SnIn₂ (space group Fm-3m)
functional: ML-r²SCAN
real part of the dielectric constant at a wavelength of 633 nm: -37.0

Zn₃Cu₃Se₂O₁₂ (space group P2₁)
functional: ML-r²SCAN
V/N: 10.7 Å^3/atom

HfPtCuAl (space group F-43m)
functional: ML-r²SCAN
Q_LSP (−ε′/ε″) at 633 nm: 0.17

C2H8Sm2F6LiNO (space group Cmcm)
functional: ML-r2SCAN and r2SCAN+rVV10
maximum polar LO phonon wavenumber: 3640 cm^-1

Fe2SiGeIr2O8 (space group I-42d)
functional: ML-HSE06
spontaneous magnetization: 0.000 T

FrLaSe2 (space group R-3m)
functional: ML-r2SCAN+rVV10 shifted to the HSE06 gap
RI at 589 nm (along c): 2.35

Ag2ZnSBr2 (space group Cmc21)
functional: ML-r2SCAN+rVV10
vibrational Helmholtz energy A_vib at 298 K: -60 meV atom⁻¹

MgCaSn₂ (space group Pnma)
functional: ML-r²SCAN
imaginary part of the interband dielectric function at 0.5 eV: 26.9

Mg₇Ta₇InBiO₂₄ (space group P2)
functional: ML-r²SCAN
cohesive energy: 6.33 eV atom⁻¹

PdAgY (space group P4/nmm)
functional: ML-r²SCAN
D(EF): 0.442 per eV per atom

Ra₂Nb₂O₇ (space group Cmc2₁)
functional: ML-r2SCAN+SOC
SOC-induced valence-band spin splitting: 2.04 meV

Na₂Zn₁₁S₁₂ (space group P-3)
functional: ML-r2SCAN+rVV10
estimated direct band gap deformation potential ∂Eg,dir/∂ln V: -3.09 eV

Nb₂Bi₃B₃O₁₄ (space group P2₁), at 300 kelvin
functional: ML-r²SCAN
coherences' conductivity κC as a percentage of total lattice thermal conductivity: 37.7

Ti₂SbSe₂ (space group R-3m)
functional: ML-r2SCAN+rVV10
smallest principal Drude plasma energy ħω_p: 1.16 eV

La3Zn5FeCu8 (space group P4/mmm)
functional: ML-r²SCAN
450 nm reflectance: 55.2 %

Mo3Sb2O12 (space group Pbcn)
functional: ML-r²SCAN
electron Fröhlich parameter αe: 5.7